A fitted model's guesses for possibly hypothetical materials (not simulated directly)

When a V_{Ba} center in barium calcium silicide BaCaSi [P6̄c2, no. 188] is calculated with ML-HSE06 hybrid DFT (remark: further charges may be stable), the transition level above valence band (0/-1) is 0.01 eV. When a Te_{H} center in SbOH [Pnma, no. 62] is calculated with ML-r2SCAN+rVV10 with HSE06 band edges (remark: further charges may be stable), the transition level above valence band (0/-1) is 1.82 eV. When a N_{S} center in SrLaAgSe₂S [Cmcm, no. 63] is calculated with ML-HSE06 hybrid DFT (remark: further charges may be stable), the transition level above valence band (0/-1) is 0.40 eV. We ran ML-r2SCAN+rVV10 with HSE06 band edges on an As_{Te} center in mercury zinc telluride HgZn₃Te₄ [Pmn2₁, no. 31] (remark: further charges may be stable) and found that its transition level above valence band (0/-1) is 0.05 eV. When an O_{F} center in SrVO₂(SeO₃)F [Pbca, no. 61] is calculated with ML-HSE06 hybrid DFT (remark: further charges may be stable), the transition level above valence band (0/-1) is 1.92 eV. We ran ML-HSE06 hybrid DFT on a V_{Sb} center in cesium potassium indium antimonide CsKIn₂Sb₈ [Pmn2₁, no. 31] (remark: further charges may be stable) and found that its transition level above valence band (0/-1) is 0.41 eV. We ran ML-HSE06 hybrid DFT on interstitial F in CsNbWO5F2 [P1] (remark: further charges may be stable) and found that its transition level above valence band (0/-1) is 1.72 eV. When a K_{Ba} center in barium tin nitride BaSn₇N₁₀ [Pc, no. 7] is calculated with ML-HSE06 hybrid DFT (remark: further charges may be stable), the transition level above valence band (0/-1) is 0.46 eV. When a Mn_{Be} center in Zn₂BeSiSe₄ [I4̄2m, no. 121] is calculated with ML-HSE06 hybrid DFT (remark: further charges may be stable), the transition level above valence band (0/-1) is 1.94 eV. When Fe on Dy's site in rhombohedral DyOF is calculated with ML-HSE06 hybrid DFT (remark: further charges may be stable; 4f levels left out), the transition level above valence band (0/-1) is 3.10 eV. We ran ML-r2SCAN+rVV10 with HSE06 band edges on N on O's site in C10H12La2O16 [P21/c] (remark: further charges may be stable) and found that its transition level above valence band (0/-1) is 3.42 eV. We ran ML-HSE06 hybrid DFT on an Oᵢ center in Mg₅Ge₃O₁₁ [P1̄, no. 2] (remark: further charges may be stable) and found that its transition level above valence band (0/-1) is 2.82 eV.